Machine-learning estimates, not calculations

monoclinic HfO2, one Hf atom in an interstitial position with the I-on-O substitution as its nearest neighbour | ML-HSE06 | energy released by the reaction I_O(+1) + Hf_i(+3) → I_O–Hf_i(+4) -0.33 eV